amorphous Al0.9Mg0.1O1.24N0.14 on 4H-SiC was studied in ML-r2SCAN with hybrid band edges (remark: a learned potential made the glass; this method failed a lab check), where its conduction band offset (barrier for electrons) equals 0.74 eV.
the interface between amorphous Al0.6Nd0.4O1.5 and 4H-SiC was studied in ML-r2SCAN with hybrid band edges (remark: a learned potential made the glass; this method failed a lab check; 4f levels left out), where its conduction band offset (barrier for electrons) equals 0.81 eV.